These calculated values have been blurred a little, so none is exact

* Ga2O3 in C2/m, In migration by the vacancy mechanism, β-phase, on Ga's site, paired with a vacancy of Ga, charge -3: approximate DFT (r2SCAN) (remark: The r2SCAN search in the smaller supercell gave a path whose top lies 0.4 eV above this path's highest saddle in that same cell) migration barrier (along [0 1 0]) 2.18 eV
* 4H-SiC in No. 186, migration of the Zr interstitial, net charge +4: approximate DFT (r2SCAN) migration barrier (within the (0 0 1) plane) 1.82 eV
* GaN, N–P complex (Nᵢ–P_N): approximate hybrid DFT (HSE06) binding energy (positive if they attract) (between neutral defects) 0.51 eV
* HfZrO₄ in No. 7, vacancy–N complex (v_O–N_O), ordered alloy: approximate hybrid DFT (HSE06) (remark: a level of N_O–v_O may be missing) transition level above valence band (-2/-3) 5.5 eV
* monoclinic HfO₂, Mg–Mg complex (Mg_Hf–Mg_Hf): approximate hybrid DFT (HSE06) (remark: Mg_Hf–Mg_Hf(-4) may not be converged) transition level above valence band (-2/-4) 1.62 eV
* bixbyite In2O3 in Ia-3, Hf on In's site next to Mo on In's site: approximate hybrid DFT (HSE06) (remark: Hf_In–Mo_In(+4) may not be converged) transition level above valence band (+4/+3) 1.86 eV
* ZnTe, Cl–Cl complex (Cl_Te–Cl_Te): approximate hybrid DFT (HSE06) (remark: the host may rearrange around Cl_Te–Cl_Te(0); the host may rearrange around Cl_Te–Cl_Te(-2)) transition level above valence band (0/-2) 2.27 eV
* monoclinic ZrO₂ in No. 14, Sc–Mg complex (Sc_Zr–Mg_Zr): approximate hybrid DFT (HSE06) binding energy (positive if they attract) (Mg_Zr(-2) + Sc_Zr(-1) → Mg_Zr–Sc_Zr(-3)) -0.51 eV
* ZnO, Si–Ag complex (Si_Zn–Ag_Zn): approximate hybrid DFT (HSE06) binding energy (positive if they attract) (Ag_Zn(0) + Si_Zn(+2) → Ag_Zn–Si_Zn(+2)) 0.66 eV
* cubic Y2O3 in Ia-3, Hf on Y's site next to a vacancy of O: approximate hybrid DFT (HSE06) transition level above valence band (-1/-2) 5.31 eV
* InP, migration of the As interstitial, singly positive: approximate DFT (r2SCAN) (remark: The lowest form's or the saddle's largest moves, in the smaller cell and then in HSE06, add up to over 0.8 Å, so HSE06's value is less sure) migration barrier (in all three dimensions) 0.45 eV
* diamond cubic Si in Fd-3m, S on Si's site next to interstitial N: approximate hybrid DFT (HSE06) binding energy (positive if they attract) (S_Si(+1) + N_i(-1) → S_Si–N_i(0)) 1.38 eV
* GaP in F-43m, Sn migration by the interstitial mechanism, zinc-blende, charge 0: approximate DFT (r2SCAN) migration barrier (in all three dimensions) 0.66 eV
* HfSiO4 in I41/amd, P on Si's site next to interstitial H: approximate hybrid DFT (HSE06) (remark: some electrons of P_Si–H_i(-4) may be the host's own; the host may rearrange around P_Si–H_i(-6); some electrons of P_Si–H_i(-6) may be the host's own; P_Si–H_i(-6) may not be converged) transition level above valence band (-4/-6) 6.52 eV
* GaAs, Li–Zn complex (Liᵢ–Zn_Ga): approximate hybrid DFT (HSE06) binding energy (positive if they attract) (Fermi level at the valence band's top) 0.49 eV
* C in No. 227, H–Al complex (Hᵢ–Al_C): approximate hybrid DFT (HSE06) transition level above valence band (0/-1) 4.47 eV